Crystal; Space group; System; Theory; Remark; Result
VRh on InAlP2(001); -; -; ML-DFT-r2SCAN; -; interfacial energy -0.03 J/m²
orthorhombic perovskite-type CaZrO₃(001)/Rh(001) interface; -; -; ML-r2SCAN+rVV10 with HSE06 band edges; -; φBn 2.27 eV
CdMgInOF₅; I-43m; -; ML-r2SCAN+rVV10, averaged at 300 K; -; mean hole effective mass mh* 8.7 m_0
amorphous Ge26S57Te17; -; -; an ML model of a learned potential; -; volumetric mass density 3.11 g cm⁻³
radium tin selenide (RaSn₂Se₃); P1; -; ML-r2SCAN+rVV10; -; G-modulus 12.3 GPa
SnVO4; Cmmm; -; ML-HSE06, on the structure from r2SCAN+U; -; ε∞ 5.25
ordered Hg₀.₅Zn₀.₅Te; P-4m2; -; ML-r2SCAN+D4; -; G-modulus 18.1 GPa
Sb₂AsS₂; C2/m; chlorine on the sulfur site; ML-DD-RSH-CAM; further charges may be stable; trap level Et − Ev (1+/0) 0.60 eV
tin platinum sulfide (SnPtS₂); Pm; -; ML-DFT-HSE06; -; estimated band gap 0.00 eV
BiTaOSe; P4/nmm; Bi_Ta–Ta_Bi double antisite, charge: 0; ML-DFT-r2SCAN; -; ΔE for site exchange of a nearby atom pair 4.07 eV
cubic CdS(110) with an Yb(110) overlayer; -; -; ML-r2SCAN+rVV10; this method failed a lab check; work of separation 2.24 J/m²
ordered MgSn₀.₅Si₀.₅N₂; I-4; interstitial tin, at the chemical potential limit most favorable to the defect; ML-r2SCAN with HSE06 band edges; further charges may be stable; formation energy ΔEf with the Fermi level at the center of the bandgap 6.13 eV
a-Hf₀.₆₄Si₀.₂₅Y₀.₁₁O₁.₀₃₄N₀.₆₀₇; -; -; ML-DFT-r2SCAN; a learned potential made the glass; ε(0) 18.1
chromium cobalt germanide (Cr₃CoGe₂); Fmm2; -; ML-DFT-HSE06; -; estimated band gap 0.00 eV
Ca23MgZr4Mo2O38; P-1; -; ML-DFT-HSE06; -; ε∞ 3.54
MnNi4Pt5; Pmmm; -; ML-DFT-r2SCAN; -; formation energy -0.23 eV per atom